Machine-learning estimates, not calculations

Fm-3m TaC(100) on P4/nmm ZrSiSe(001) by surrogate r²SCAN+rVV10 → work of separation W$_{sep}$ 0.74 J m⁻²
Im-3m Cs(100) on I-42d MgSiAs2(101) by surrogate r²SCAN+rVV10 (remark: this method failed a lab check: work of separation) → work of separation W$_{sep}$ 1.06 J m⁻²
ZrIr$_3$(110) covered by 1T'-MoTe$_2$(001) by surrogate r²SCAN+rVV10 → work of separation W$_{sep}$ 2.05 J m⁻²
Pnma Nb2C(100) on Cmcm CaAg(001) by surrogate r²SCAN+rVV10 → work of separation W$_{sep}$ 2.17 J m⁻²
Pd(111)/Ti$_2$N(101) by surrogate r²SCAN+rVV10 (remark: this method has passed no lab check, and failed one on pairs that react) → work of separation W$_{sep}$ 4.1 J m⁻²
P63/mmc Cr2AlC(0001) on Pnnm RuP2(001) by surrogate r²SCAN+rVV10 (remark: this method failed a lab check: work of separation) → work of separation W$_{sep}$ 4.6 J m⁻²
LiF(100) covered by Sc$_2$C(0001) by surrogate r²SCAN+rVV10 (remark: this method failed a lab check: work of separation) → work of separation W$_{sep}$ 0.59 J m⁻²
CsPbF$_3$(110) covered by tetragonal MoO$_2$(100) by surrogate r²SCAN+rVV10 (remark: this method failed a lab check: work of separation) → work of separation W$_{sep}$ 0.87 J m⁻²
ScAl$_3$(110) covered by Sr$_2$Ru$_3$O$_{10}$(100) by surrogate r²SCAN+rVV10 → work of separation W$_{sep}$ 3.5 J m⁻²
Fm-3m Au(100) on Pbcn Mo2C(101) by surrogate r²SCAN+rVV10 → work of separation W$_{sep}$ 3.13 J m⁻²
I-42m NiSi3P4(100) on Pbca HfO2(010) by surrogate r²SCAN+rVV10 → work of separation W$_{sep}$ 1.31 J m⁻²
Im-3m Nb(110) on P4/mbm Hf3Ge2(100) by surrogate r²SCAN+rVV10 → work of separation W$_{sep}$ 3.6 J m⁻²
BaHfN$_2$(001) covered by ScAl$_3$(111) by surrogate r²SCAN+rVV10 (remark: this method failed a lab check: work of separation) → work of separation W$_{sep}$ 0.85 J m⁻²
YAlO$_3$(110) covered by Na(111) by surrogate r²SCAN+rVV10 (remark: this method failed a lab check: work of separation) → work of separation W$_{sep}$ 0.77 J m⁻²
CoSi$_2$(111) covered by Na(111) by surrogate r²SCAN+rVV10 → work of separation W$_{sep}$ 1.65 J m⁻²
RbPrSe$_2$(10$\bar{1}$4) covered by bcc W(110) by surrogate r²SCAN+rVV10 (remark: this method failed a lab check: work of separation) → work of separation W$_{sep}$ 1.39 J m⁻²
Pm-3m YPt3(110) on I4/mmm WSi2(110) by surrogate r²SCAN+rVV10 → work of separation W$_{sep}$ 4.6 J m⁻²
I41md TaAs(001) on P42/nmc HfO2(001) by surrogate r²SCAN+rVV10 (remark: this method failed a lab check: work of separation) → work of separation W$_{sep}$ 1.33 J m⁻²
Pm-3m TbHg(111) on Cmcm CaTi2O4(001) by surrogate r²SCAN+rVV10 → work of separation W$_{sep}$ 2.06 J m⁻²
Ag$_2$BaSnS$_4$(001) covered by Mo$_2$C(111) by surrogate r²SCAN+rVV10 (remark: this method failed a lab check: work of separation) → work of separation W$_{sep}$ 2.24 J m⁻²
rhombohedral RbLaS2(0001) covered by Fe2P-type Pd2Si(11-21) by surrogate r²SCAN+rVV10 (remark: this method failed a lab check: work of separation) → work of separation W$_{sep}$ 0.35 J m⁻²
SrMg(100) covered by Mn$_5$Ge$_3$(10$\bar{1}$0) by surrogate r²SCAN+rVV10 → work of separation W$_{sep}$ 2.01 J m⁻²
R-3m RbLuSe2(0001) on R-3c Al2O3(0001) by surrogate r²SCAN+rVV10 → work of separation W$_{sep}$ 0.58 J m⁻²
Ir(100) covered by NiSb$_2$(010) by surrogate r²SCAN+rVV10 → work of separation W$_{sep}$ 2.93 J m⁻²
Mg$_2$Ge(110) covered by NaO(10$\bar{1}$0) by surrogate r²SCAN+rVV10 → work of separation W$_{sep}$ 1.42 J m⁻²
Ta$_2$GaC(0001) covered by CoB(210) by surrogate r²SCAN+rVV10 → work of separation W$_{sep}$ 5.48 J m⁻²
Zr$_5$Te$_4$(100) covered by Ba$_3$SnO(110) by surrogate r²SCAN+rVV10 → work of separation W$_{sep}$ 0.55 J m⁻²
P-3m1 Ti2O(0001) on Pnma Nb2C(201) by surrogate r²SCAN+rVV10 → work of separation W$_{sep}$ 4.63 J m⁻²
Pnma ThSe2(101) on Fm-3m BaS(100) by surrogate r²SCAN+rVV10 → work of separation W$_{sep}$ 0.33 J m⁻²
Mg(0001)/YVO$_4$(100) by surrogate r²SCAN+rVV10 (remark: this method failed a lab check: a work of adhesion's change between two substrates) → work of separation W$_{sep}$ 0.75 J m⁻²
MnSb(10$\bar{1}$0) covered by CoS$_2$(100) by surrogate r²SCAN+rVV10 → work of separation W$_{sep}$ 1.41 J m⁻²
rhombohedral Ga$_2$O$_3$(0001) covered by In$_2$Ge$_2$O$_7$(010) by surrogate r²SCAN+rVV10 → work of separation W$_{sep}$ 2.03 J m⁻²